Approximate values: calculated results with some random noise added.

For Na_i at the GaAs/Ge(110) heterointerface (impurity sheet density 1.46×10¹⁴ cm⁻²), the ΔE_seg (GaAs bulk → interface) at the approximate r2SCAN level of theory is -0.2 eV.
For Te in place of N at the interface of Al0.25Ga0.75N on GaN(0001) (2.85×10¹⁴ per cm²), the ΔE_seg (GaN bulk → interface) at the approximate HSE06 level of theory is 0.0 eV.
For Pb substituting for Si at the interface between GaP and the Si(001) substrate (impurity sheet density 1.69×10¹⁴ cm⁻²), the approximate r2SCAN solute segregation energy ΔE_seg referenced to a bulk-like site in Si is -0.10 eV.
At the approximate HSE06 level, the ΔE_seg (In₀.₅Al₀.₅As bulk → interface) for tin sitting on aluminum or indium sites where the In₀.₅Al₀.₅As layer meets the underlying InP(001) (impurity sheet density 1.43×10¹⁴ cm⁻²) is -0.02 eV.
With exchange and correlation described by approximate r2SCAN, the ΔE_seg (Al₀.₂₅Ga₀.₇₅N bulk → interface) for tin sitting on aluminum or gallium sites where the Al₀.₂₅Ga₀.₇₅N layer meets the underlying GaN(0001) (impurity sheet density 0.95×10¹⁴ cm⁻²) is -0.02 eV.
Next is tin sitting on aluminum or indium sites where the In₀.₅Al₀.₅As layer meets the underlying InP(001) (impurity sheet density 1.43×10¹⁴ cm⁻²), where approximate r2SCAN puts the ΔE_seg (InP bulk → interface) at -0.16 eV.
The table lists the approximate r2SCAN ΔE_seg (GaAs bulk → interface) for Ge in place of Al or Ga at the interface of AlAs on GaAs(001) (0.78×10¹⁴ per cm²) as about 0.08 eV.
Evaluating the solute segregation energy ΔE_seg referenced to a bulk-like site in Si for Se substituting for Si at the interface between GaP and the Si(001) substrate (impurity sheet density 1.69×10¹⁴ cm⁻²) with approximate r2SCAN gives -0.13 eV.
According to approximate r2SCAN, the ΔE_seg (Al₀.₅Ga₀.₅As bulk → interface) for substitutional Se on the As site at the Al₀.₅Ga₀.₅As/GaAs(001) interface (impurity sheet density 1.56×10¹⁴ cm⁻²) equals 0.0 eV.
Estimated ΔE_seg (In₀.₅Ga₀.₅As bulk → interface) for sulfur sitting on arsenic or phosphorus sites where the In₀.₅Ga₀.₅As layer meets the underlying InP(001) (impurity sheet density 0.72×10¹⁴ cm⁻²) (approximate r2SCAN): -0.11 eV.
The approximate HSE06 ΔE_seg (Si₀.₇₅Ge₀.₂₅ bulk → interface) for Br_i at the Si₀.₇₅Ge₀.₂₅/Si(110) heterointerface (impurity sheet density 1.19×10¹⁴ cm⁻²) (remark: another sort of site lies lower; the alloy is an ordered stand-in) is 0.04 eV.
The value we adopt for the approximate HSE06 ΔE_seg (In₀.₅Al₀.₅As bulk → interface) of silicon sitting on aluminum or indium sites where the In₀.₅Al₀.₅As layer meets the underlying InP(001) (impurity sheet density 1.43×10¹⁴ cm⁻²) is -0.24 eV.
Turning to Mn in place of Ga at the interface of InAs on GaSb(001) (1.33×10¹⁴ per cm²), the approximate HSE06 ΔE_seg (GaSb bulk → interface) amounts to about -0.04 eV.
System: F_i at the Si₀.₇₅Ge₀.₂₅/Si(110) heterointerface (impurity sheet density 1.19×10¹⁴ cm⁻²) (remark: the alloy is an ordered stand-in); functional: approximate HSE06; solute segregation energy ΔE_seg referenced to a bulk-like site in Si: about 0.0 eV.
For reference, the approximate r2SCAN solute segregation energy ΔE_seg referenced to a bulk-like site in Ge for Si in place of Ge at the interface of GaAs on Ge(001) (1.55×10¹⁴ per cm²) is about -0.09 eV.
